Approximate values: calculated results with some random noise added.

What does approximate r2SCAN (Ansatz, on VASP's structure) give for the n-SBH change of B for Si in plane 2 (site 2, with 4 Si as neighbours) at a contact of amorphous Ni0.50Si0.50 on Si, sample 3? 0.21 eV.
With approximate r2SCAN (VASP, relaxed), the n-SBH change for Sb in a void on the film side of the a-Ti₀.₅₀Si₀.₅₀/Si interface (wide sample 2, site 1, coordinated by 2 Ti and 7 Si) is about 0.1 eV.
Question: For Se in a void of the film (site 3, with 2 Hf and 5 Si as neighbours) at a contact of amorphous Hf0.50Si0.50 on Si, sample 4, what is the n-SBH change in approximate r2SCAN (VASP, relaxed, k points: 4, spin orbit: False)? Answer: about -0.17 eV.
When silicon contacted by amorphous Ti₀.₅₀Si₀.₅₀ (sample 10) with B in place of Si at site 2 of plane 3 (4 neighboring Si atoms) is treated with approximate r2SCAN (Ansatz, unrelaxed, k points: 4), the n-SBH change is about 0.56 eV.
The entry for silicon contacted by amorphous Pt₀.₅₀Si₀.₅₀ (sample 1) with P in place of Si at site 1 of plane 1 (4 neighboring Si atoms) records the approximate HSE06 (VASP, unrelaxed) n-SBH change as -0.50 eV.
If approximate r2SCAN (Ansatz, on VASP's structure) is used for B for Si in plane 1 (site 1, with 2 Ti and 3 Si as neighbours) at a contact of amorphous Ti0.50Si0.50 on Si, sample 15, the resulting n-SBH change is 0.0 eV.
The n-SBH change for Sb for Ge in plane 3 (site 3, with 2 Ge and 2 Si as neighbours) at a contact of amorphous Ti0.50(Si,Ge)0.50 on Si0.5Ge0.5, sample 9, according to approximate r2SCAN (VASP, relaxed, spin orbit: False), is about -0.33 eV.
Approximate HSE06 (VASP, unrelaxed) | silicon contacted by amorphous Ti₀.₅₀Si₀.₅₀ (sample 14) with As in place of Si at site 4 of plane 4 (4 neighboring Si atoms) | n-SBH change | -0.51 eV
We report the approximate HSE06 + SOC n-SBH change for B for Si in plane 3 (site 1, with 2 Ge and 2 Si as neighbours) at a contact of amorphous Ti0.62(Si,Ge)0.38 on Si0.5Ge0.5, sample 1 as 0.3 eV.
Method: approximate r2SCAN (VASP, relaxed); property: n-SBH change; structure: Si-site As at the junction of amorphous Ti₀.₅₀(Si,Ge)0.50 with Si₀.₅Ge₀.₅ (sample no. 3, layer 2, site no. 2, local environment: 2 Ge, 2 Si); value: about -0.11 eV.
Note on substitutional P at the Ge site with 6 Ti and 2 Si neighbours (site 6) in the amorphous layer of the a-Ti₀.₃₃(Si,Ge)0.67/Si₀.₅Ge₀.₅ contact (sample 4): n-SBH change with approximate r2SCAN (VASP, relaxed) is about 0.04 eV.
For the arsenic impurity occupying germanium site 3 in plane 2, surrounded by 1 Ge and 3 Si, at an amorphous Ti₀.₃₃(Si,Ge)0.67 contact on Si₀.₅Ge₀.₅ (sample 3), approximate HSE06 + SOC gives the n-SBH change as about -0.66 eV.
The predicted n-SBH change for silicon contacted by amorphous Zr₀.₅₀Si₀.₅₀ (sample 1) with B in place of Si at site 3 of plane 3 (4 neighboring Si atoms), using approximate r2SCAN (VASP, relaxed), is 0.54 eV.
Turning to silicon contacted by amorphous Ti₀.₅₀Si₀.₅₀ (sample 1) with Sb in place of Si at site 1 of plane 2 (4 neighboring Si atoms), the approximate r2SCAN (VASP, relaxed) n-SBH change amounts to -0.09 eV.
The short answer is that the approximate r2SCAN (VASP, unrelaxed, k points: 2) n-SBH change for the boron impurity occupying germanium site 3 in plane 5, surrounded by 1 Ge and 3 Si, at an amorphous Ti₀.₅₀(Si,Ge)0.50 contact on Si₀.₅Ge₀.₅ (sample 4) is 0.9 eV.
The approximate r2SCAN (VASP, relaxed) functional places the n-SBH change for Si-site In at the junction of amorphous Ni₀.₅₀(Si,Ge)0.50 with Si₀.₅Ge₀.₅ (sample no. 1, layer 2, site no. 2, local environment: 2 Ge, 2 Si) at about 0.1 eV.
For a system consisting of As_Si in the film at the a-Ti₀.₅₀Si₀.₅₀/Si interface (sample 14, site 11, neighbors: 8 Ti, 1 Si), the approximate HSE06 + SOC n-SBH change is about -0.12 eV.
Note on silicon contacted by amorphous Ti₀.₅₀Si₀.₅₀ (sample 1) with In in place of Si at site 2 of plane 3 (4 neighboring Si atoms): n-SBH change with approximate HSE06 + SOC (Ansatz) is 0.44 eV.
